These calculated values have been blurred a little, so none is exact.

System: migration of the aluminum interstitial in zincblende BN (q = +3); functional: approximate HSE06 hybrid DFT; energy barrier for three-dimensional migration: 2.95 eV.
Next is vanadium migration by the interstitial mechanism in SnO (P4/nmm, tetragonal, charge +3) (remark: The search reached its limit of time before it had tried every likely hop, so a lower path is likelier than usual; r2SCAN's barrier changed by +0.93 eV from the smaller supercell to the larger, so it may not be converged in the cell's size; The lowest form's or the saddle's largest moves, in the smaller cell and then in HSE06, add up to over 0.8 Å, so HSE06's value is less sure), where approximate HSE06 hybrid DFT puts the migration barrier in the (0 0 1) plane at about 1.38 eV.
Question: For the (B_Ge–F_i) defect complex in alpha-Ge, what is the binding energy E_b (neutral defects, positive = bound) in approximate HSE06 hybrid DFT? Answer: 1.38 eV.
With the approximate r2SCAN meta-GGA functional, the work of adhesion W_ad for rigid separation for Nb3Mg on a SiO2 substrate (remark: a learned potential made the glass) works out to about 1.2 J/m².
The upper bound on the 3D migration barrier that approximate r2SCAN meta-GGA assigns to migration of the W_Hf–V_Hf pair in polar orthorhombic HfO2 (q = -2) is about 4.20 eV.
With exchange and correlation described by approximate r2SCAN meta-GGA, the energy barrier for three-dimensional migration for migration of the Cl_O–V_O pair in zircon-type ZrSiO4 (q = +1) (remark: At the highest saddle the closed shell isn't the lowest electronic state) is 3.8 eV.
With exchange and correlation described by approximate dielectric-dependent hybrid + SOC, the conduction band offset (β-AlIn0.25Ga0.75O3 relative to β-Al1.5Ga0.5O3) for a β-(AlxGa1−x)2O3 (x = 0.75)/β-AlInxGa1−xO3 (x = 0.25) heterostructure, strained to β-AlIn0.25Ga0.75O3 (010) is -1.04 eV.
Modelling In substituting for Si in plane 2 (site 1, 4 Si neighbors) at the a-Mo0.33Si0.67/Si interface, sample 1 with approximate r2SCAN (VASP, relaxed), one finds that the segregation energy E_seg from the bulk is -0.79 eV.
Modelling interstitial Li at the Si/Si0.75Ge0.25(001) interface (impurity sheet density 1.66×10¹⁴ cm⁻²) (remark: the alloy is an ordered stand-in) with approximate r2SCAN meta-GGA, one finds that the energy to transfer the dopant from the Si0.75Ge0.25 interior to the interface is about 0.0 eV.
